Q: What does an ML model of the study of a defect (r2SCAN, against HSE06's band edges) give for N on O's site in CaPbTi2O6 [I4mm] (remark: further charges may be stable)?
A: The ΔEf of the defect at midgap under optimal growth conditions for its formation is 2.74 eV.

Q: What does an ML model of the study of a defect (r2SCAN, against HSE06's band edges) give for aluminum-site magnesium (MgAl) in cubic Al8SbAs7 [F-43m, no. 216] (remark: further charges may be stable)?
A: The ΔEf of the defect at midgap under optimal growth conditions for its formation is 0.77 eV.

Task: estimate the ML-r2SCAN with HSE06 band edges result for interstitial fluorine (F_i) in monoclinic Y3O4F [C2/m, no. 12] (in the growth that favours it most) (remark: further charges may be stable).
Answer: formation energy with the Fermi level at midgap -0.22 eV

Q: What does ML-r2SCAN with HSE06 band edges give for Tb on Sc's site in ScAlCO [P63mc] (in the growth that favours it most) (remark: further charges may be stable)?
A: The formation energy with the Fermi level at midgap is 0.43 eV.

Q: What does an ML model of the study of a defect (r2SCAN, against HSE06's band edges) give for Zn on Sc's site in Sr2Sc2O5 [C2/m] (remark: further charges may be stable)?
A: The ΔEf of the defect at midgap under optimal growth conditions for its formation is -0.09 eV.

Task: estimate the ML-r2SCAN with HSE06 band edges result for P on As's site in RhSbAs [P21/c] (in the growth that favours it most) (remark: further charges may be stable).
Answer: formation energy with the Fermi level at midgap 0.17 eV

Q: What does ML-r2SCAN with HSE06 band edges give for scandium-site antimony (SbSc) in orthorhombic ScAlN2 [Pmc21, no. 26] (in the growth that favours it most) (remark: further charges may be stable)?
A: The formation energy with the Fermi level at midgap is 1.90 eV.

Q: What does ML-r2SCAN with HSE06 band edges give for Ca vacancy in CaZr2TeO8 [Cmmm] (in the growth that favours it most) (remark: further charges may be stable)?
A: The formation energy with the Fermi level at midgap is 2.42 eV.

Task: estimate the ML model of the study of a defect (r2SCAN, against HSE06's band edges, with one trapped carrier's self-interaction removed) result for interstitial hydrogen (H_i) in monoclinic GaTaO4 (gallium orthotantalate) [P2/c, no. 13] (remark: further charges may be stable).
Answer: ΔEf of the defect at midgap under optimal growth conditions for its formation 0.14 eV

Task: estimate the ML model of the study of a defect (r2SCAN, against HSE06's band edges) result for interstitial iron (Fe_i) in cubic ZrOSe [P213, no. 198] (remark: further charges may be stable).
Answer: ΔEf of the defect at midgap under optimal growth conditions for its formation 3.01 eV

Task: estimate the ML model of the study of a defect (r2SCAN+rVV10, against HSE06's band edges) result for Sn on In's site in Li2InBiTe4 [I-4] (remark: further charges may be stable).
Answer: ΔEf of the defect at midgap under optimal growth conditions for its formation 0.40 eV

Task: estimate the ML-r2SCAN+rVV10 with HSE06 band edges result for potassium-site barium (BaK) in rhombohedral KScS2 [R-3m, no. 166] (in the growth that favours it most) (remark: further charges may be stable).
Answer: formation energy with the Fermi level at midgap -0.66 eV

Q: What does ML-r2SCAN with HSE06 band edges give for silicon-site phosphorus (PSi) in cubic Si3N4 (trisilicon tetranitride) [Fd-3m, no. 227] (in the growth that favours it most) (remark: further charges may be stable)?
A: The formation energy with the Fermi level at midgap is 0.81 eV.

Q: What does an ML model of the study of a defect (r2SCAN, against HSE06's band edges) give for interstitial sulfur (S_i) in monoclinic CaSiO3 (monocalcium silicate) [C2/c, no. 15] (remark: further charges may be stable)?
A: The ΔEf of the defect at midgap under optimal growth conditions for its formation is 3.18 eV.

Task: estimate the ML model of the study of a defect (r2SCAN, against HSE06's band edges, with one trapped carrier's self-interaction removed) result for zirconium-site gadolinium (GdZr) in monoclinic ZrO2 (zirconium(IV) oxide) [P21/c, no. 14] (remark: further charges may be stable).
Answer: ΔEf of the defect at midgap under optimal growth conditions for its formation -0.12 eV

Q: What does ML-r2SCAN with HSE06 band edges give for oxygen-site iodine (IO) in cubic Ra2HoAsO6 [Fm-3m, no. 225] (in the growth that favours it most) (remark: further charges may be stable)?
A: The formation energy with the Fermi level at midgap is 5.23 eV.

Q: What does ML-r2SCAN+rVV10 with HSE06 band edges give for a silver-site vacancy (VAg) in tetragonal AgMg2InS4 [I-42m, no. 121] (in the growth that favours it most) (remark: further charges may be stable)?
A: The formation energy with the Fermi level at midgap is 0.73 eV.

Task: estimate the ML-r2SCAN with HSE06 band edges result for oxygen-site selenium (SeO) in tetragonal PbTiO3 (lead(II) titanate) [P4mm, no. 99] (in the growth that favours it most) (remark: further charges may be stable).
Answer: formation energy with the Fermi level at midgap 2.21 eV

Q: What does an ML model of the study of a defect (r2SCAN, against HSE06's band edges, with one trapped carrier's self-interaction removed) give for titanium-site indium (InTi) in tetragonal BaSr3Ti4O12 [I4mm, no. 107] (remark: further charges may be stable)?
A: The ΔEf of the defect at midgap under optimal growth conditions for its formation is 0.11 eV.

Task: estimate the ML-r2SCAN+rVV10 with HSE06 band edges result for molybdenum-site manganese (MnMo) in hexagonal W7MoSe16 [P-6m2, no. 187] (in the growth that favours it most) (remark: further charges may be stable).
Answer: formation energy with the Fermi level at midgap 1.31 eV

Q: What does ML-r2SCAN with HSE06 band edges give for calcium-site scandium (ScCa) in monoclinic CaGe4O9 [C2, no. 5] (in the growth that favours it most) (remark: further charges may be stable)?
A: The formation energy with the Fermi level at midgap is 0.33 eV.

Q: What does ML-r2SCAN with HSE06 band edges give for vanadium-site germanium (Ge_V) in orthorhombic HgV2O6 (mercury(II) metavanadate) [Pbcn, no. 60] (in the growth that favours it most) (remark: further charges may be stable)?
A: The formation energy with the Fermi level at midgap is 1.60 eV.

Q: What does ML-r2SCAN+rVV10 with HSE06 band edges give for tellurium-site chlorine (ClTe) in monoclinic Y2Mn2Te5 [Cm, no. 8] (in the growth that favours it most) (remark: further charges may be stable)?
A: The formation energy with the Fermi level at midgap is 0.69 eV.

Q: What does an ML model of the study of a defect (r2SCAN+rVV10, against HSE06's band edges) give for interstitial hydrogen (H_i) in monoclinic Sn3WO6 [C2/c, no. 15] (remark: further charges may be stable)?
A: The ΔEf of the defect at midgap under optimal growth conditions for its formation is 0.76 eV.

Task: estimate the ML-r2SCAN+rVV10 with HSE06 band edges result for Cl on S's site in BaS2 [C2/c] (in the growth that favours it most) (remark: further charges may be stable).
Answer: formation energy with the Fermi level at midgap 1.30 eV

Task: estimate the ML-r2SCAN with HSE06 band edges result for barium-site lanthanum (LaBa) in norsethite barium magnesium carbonate [R-3c, no. 167] (in the growth that favours it most) (remark: further charges may be stable).
Answer: formation energy with the Fermi level at midgap 0.73 eV

Task: estimate the ML-r2SCAN with HSE06 band edges result for scandium-site manganese (MnSc) in tetragonal ScAsO4 (scandium orthoarsenate) [I41/amd, no. 141] (in the growth that favours it most) (remark: further charges may be stable).
Answer: formation energy with the Fermi level at midgap 0.61 eV

Task: estimate the ML-r2SCAN+rVV10 with HSE06 band edges result for antimony-site arsenic (AsSb) in cubic Ba2AgSb [Fm-3m, no. 225] (in the growth that favours it most) (remark: further charges may be stable).
Answer: formation energy with the Fermi level at midgap 0.17 eV

Q: What does an ML model of the study of a defect (r2SCAN, against HSE06's band edges, with one trapped carrier's self-interaction removed) give for interstitial arsenic (As_i) in pyrochlore indium digermanate (remark: further charges may be stable)?
A: The ΔEf of the defect at midgap under optimal growth conditions for its formation is 2.11 eV.

Task: estimate the ML-r2SCAN+rVV10 with HSE06 band edges result for mercury-site cobalt (CoHg) in rhombohedral HgCdSeS [R3m, no. 160] (in the growth that favours it most) (remark: further charges may be stable).
Answer: formation energy with the Fermi level at midgap 0.38 eV

Q: What does ML-r2SCAN with HSE06 band edges give for interstitial Y in BaY2O4 [Pnma] (in the growth that favours it most) (remark: further charges may be stable)?
A: The formation energy with the Fermi level at midgap is 1.63 eV.

Q: What does ML-r2SCAN+rVV10 with HSE06 band edges give for oxygen-site chlorine (ClO) in monoclinic BaBi2O4 [C2/m, no. 12] (in the growth that favours it most) (remark: further charges may be stable)?
A: The formation energy with the Fermi level at midgap is 0.97 eV.